Properties predicted by machine learning for materials that may not exist (not first-principles results)

[ML-r2SCAN meta-GGA] MgMnS₄Zn₂ (space group I-42m, No. 121), neutral missing Mn atom (v_Mn), Mn-rich limit: formation energy E_f = 4.34 eV
[ML-r2SCAN meta-GGA] crystalline HfMoC2 on amorphous SiO2 (remark: a learned potential made the glass; this method failed a lab check): EWF = 3.94 eV
[ML-r2SCAN+rVV10] single-layer MoTe₂ contacted by 1T-TaS₂: ideal work of separation (unrelaxed) = 0.34 J/m²
[ML-HSE06 hybrid DFT] Ag2ZnIn2S5 (space group Cm), Al on Zn's site (remark: further charges may be stable): (0/+) donor level above the valence band = 1.21 eV
[ML-r2SCAN meta-GGA] Pm₂S₃ (promethium(III) sulfide) (space group R-3c, No. 167) (remark: without LO-TO splitting): maximum zone-center phonon frequency (no LO-TO splitting) = 310 cm-1
[ML-r2SCAN meta-GGA] Hf (hafnium) (space group P6₃/mmc, No. 194), single phosphorus impurity atom: heat of solution ΔH_sol from the pure element = -0.81 eV
[an ML model of a learned potential] S-Ge-Ga glass (27 at.% Ge and 12 at.% Ga, balance S): ρ = 3.11 g cm⁻³
[ML-r2SCAN meta-GGA] Cd₂O₄Pd(041) surface (space group Pbam, No. 55): valence band maximum below the vacuum level = 5.48 eV
[ML-r2SCAN meta-GGA] Sc4ZnAl3 (space group R-3m), (01-15) surface: WF = 3.62 eV
[ML-r2SCAN with HSE06 band edges] CaAlF₅ (calcium pentafluoroaluminate) (space group C2/c, No. 15), Mg substitutional on Al (Mg_Al) (remark: further charges may be stable): (-/0) acceptor level above the valence band = 3.22 eV
[ML-r2SCAN+rVV10] ZrB₂(10-11)/Ca₄As₂O(001) interface (remark: this method failed a lab check): work of separation per unit area = 1.25 J/m²
[ML-r2SCAN meta-GGA] AuAlWO6 (space group P1): electron effective mass m* = 1.76 m_0
[ML-r2SCAN meta-GGA] Ni₈Sc₃Ti (space group R3m, No. 160): predicted band gap E_g = 0.00 eV
[ML-r2SCAN meta-GGA] Si-Ge-Mg-O glass (cation ratio Si:Ge:Mg = 86:10:4) (remark: a learned potential made the glass): ε(0) = 4.14
[ML-r2SCAN meta-GGA] O₆Rh₂SnZn (space group P2₁, No. 4) (remark: without LO-TO splitting): maximum zone-center phonon frequency (no LO-TO splitting) = 667 cm-1
[ML-r2SCAN meta-GGA] LiNbSe2 (space group P63/mmc): predicted band gap E_g = 0.77 eV
[ML-r2SCAN meta-GGA] F₆In₂KSc (space group Fm-3m, No. 225): ΔH_f = -3.00 eV atom⁻¹
[ML-r2SCAN meta-GGA] Co₃MgN(211) surface (space group Pm-3m, No. 221): surface energy σ = 2.08 J/m²
[ML-r2SCAN meta-GGA] silicon magnesium yttrium oxide glass (Si₀.₄₁Mg₀.₃₁Y₀.₂₈O₁.₅₅) (remark: a learned potential made the glass): predicted E_gap (incl. tail states) = 4.46 eV
[ML-r2SCAN meta-GGA] CuN₃Zr₂ (space group R3c, No. 161): predicted band gap E_g = 1.45 eV
[ML-r2SCAN+U] TlFeF4 (space group P21/m): m_h = 2.46 m_0
[ML-r2SCAN+rVV10] amorphous Si59Ge22Al19 oxide (remark: a learned potential made the glass): formation energy per atom = -2.70 eV atom⁻¹
[ML-r2SCAN meta-GGA] As₈KRb₈YZr₃ (space group C2, No. 5): predicted band gap E_g = 1.17 eV
[ML-r2SCAN meta-GGA] calcium chromite spinel(111) surface: surface energy σ = 1.63 J/m²
[ML-r2SCAN meta-GGA] AlMg₃Rh (space group Fmmm, No. 69): predicted band gap E_g = 0.00 eV
[ML-r2SCAN+rVV10 with HSE06 band edges] F-43m GaP(110) on R-3 La4Ti3O12(10-14): VBO (GaP − La₄Ti₃O₁₂) = 2.81 eV
[ML-r2SCAN meta-GGA] CuRu (space group Pmma), (011) surface: surface energy σ = 2.16 J/m²
[an ML model of a learned potential] Ti-doped SiO₂ glass (20 cation % Ti): ρ = 2.36 g cm⁻³
[ML-r2SCAN meta-GGA] AuSb2 on α-Ga2O3(11-20): interfacial energy = 1.44 J/m²
[ML-r2SCAN+rVV10] 2L-InNb (remark: this method failed a lab check): separation energy per unit area = 0.428 J/m²
[ML-HSE06 hybrid DFT] niobium tantalum lanthanum aluminum oxide glass (Nb₀.₃₃Ta₀.₂₄La₀.₂₃Al₀.₂O₂.₀₇) (remark: a learned potential made the glass): predicted E_gap (incl. tail states) = 4.65 eV
[ML-r2SCAN meta-GGA] AgScTe₂ (space group Cm, No. 8): electron effective mass m* = 0.68 m_0